Machine-learning estimates, not calculations

- monoclinic HfO2, Nb on the Hf sublattice directly beside Nb substituting for Hf: ML-estimated HSE06 fixed-charge binding energy (q = 0) 0.13 eV